AsBaPdSb (C2/m, no. 12); ML-r2SCAN+rVV10; reflectance (450 nm): 36.7 %
Ba3In2Ge3 (I4/mmm); ML-r2SCAN+rVV10; states at Fermi level: 0.259 per eV per atom
MnIr5 (Cmmm); ML-r2SCAN; log moment slope with log volume: 1.30
scandium tantalum oxide (ScTaO$_{4}$) (P2/c, no. 13); ML-HSE06; predicted least direct gap with spin-orbit coupling: 5.94 eV
Bi$_{3}$CrF$_{2}$Pd$_{3}$Ta$_{2}$V (C2/m, no. 12); ML-r2SCAN; permittivity at 633 nm (ε2): 20.4
LaMgSn6 (P4/mmm); ML-r2SCAN; elastic constant (C12): 43 GPa
Au$_{3}$Hf$_{6}$InPd$_{27}$Sr (P3m1, no. 156); ML-r2SCAN; lowest plasmon: 9.8 eV
scandium silicide (Sc$_{4}$Si$_{3}$) (I-43d, no. 220); ML-r2SCAN; absorption of a small sphere in water (400 to 700 nm): 15.5 μm²/μm³
Cu2CdSiTe2S2 (C2); ML-r2SCAN; predicted least direct gap with spin-orbit coupling: 0.93 eV
ZnTe/CdMgTe (Cd content 31.25%), (110) orientation, at the in-plane lattice constant of MgSe$_{0.1875}$Te$_{0.8125}$; ML-HSE06 + SOC; predicted first layer's gap: 1.25 eV
Sr3MgMnAl3N7 (P21); ML-r2SCAN; cohesive energy: 4.80 eV/atom
Zn2GeO4 (Pbca), interstitial H; ML-r2SCAN, against HSE06's band edges; defect's deepest level, from the nearer band edge: 0.326 eV
iridium tin boride (Ir$_{3}$SnB) (Pm-3m, no. 221); ML-r2SCAN; largest atomic moment: 0.223 μB
TaNbGe4 (P1); ML-r2SCAN; reflectance (550 nm): 54.1 %
niobium molybdenum indium antimonide (Nb$_{2}$Mo$_{2}$InSb) (C2/m, no. 12); ML-r2SCAN; bulk over shear modulus: 2.24
TiC contact to diamond(111); ML-r2SCAN with HSE06 band edges (remark: this method failed a lab check); hole barrier: 1.02 eV
F$_{3}$O$_{2}$Sr$_{2}$ (C2/m, no. 12); ML-r2SCAN+rVV10 shifted to the HSE06 gap; predicted onset above band gap: 0.179 eV
chromium niobium oxide (CrNbO$_{4}$) (P2/c, no. 13); ML-r2SCAN+U; mean field temperature: 28 K
indium tin arsenide (In$_{2}$SnAs$_{3}$) (Imm2, no. 44); ML-r2SCAN+rVV10; resistivity times mean free path along best axis: 21.2 ×10⁻¹⁶ Ω m²
lutetium hafnium tantalum oxide (Lu$_{5}$HfTa$_{3}$O$_{17}$) (C2, no. 5); ML-r2SCAN+U; Young's modulus: 223 GPa
calcium rhodium boride (CaRh$_{4}$B$_{4}$) (P4$_{2}$/n, no. 86); ML-r2SCAN; reflectance (450 nm): 47.7 %
Pd$_{5}$Sn$_{3}$Te (Cmcm, no. 63); ML-r2SCAN; plasmonic quality −ε1/ε2 at 633 nm: 0.38
Cs3GaO3 (P21/c); ML-r2SCAN shifted to the HSE06 gap; refractive index at long wavelengths: 1.80
AsGdOZn (P4/nmm, no. 129); ML-r2SCAN; cohesive energy: 4.83 eV/atom
LaPd2SnBi (P4/nmm); ML-r2SCAN; reflectance (450 nm): 41.4 %
Fe$_{9}$Ge$_{4}$Mo$_{8}$Rh$_{3}$ (C2/m, no. 12); ML-r2SCAN; interband ε2 (0.75 eV): 63
LiSScSe (Cm, no. 8); ML-r2SCAN shifted to the HSE06 gap; direct absorption at 589 nm: 0.0 per μm
PS$_{2}$ScSe$_{2}$ (P222$_{1}$, no. 17), at 300 K; ML-r2SCAN+rVV10; median lifetime (heat carriers): 9.6 ps
CaFLiPo (P4/nmm, no. 129); ML-HSE06; electronic polarisability: 11.6 Å³ per formula unit
Rh$_{2}$Si contact to GaN(000-1); ML-r2SCAN with HSE06 band edges (remark: this method failed a lab check); hole barrier: 2.17 eV
Pt4H10O2SSn (Pnma); ML-r2SCAN+rVV10; predicted least direct gap with spin-orbit coupling: 0.93 eV
Ca$_{2}$MgPt$_{4}$Fe$_{3}$ intermetallic (P-4m2, no. 115); ML-r2SCAN; cohesive energy: 4.83 eV/atom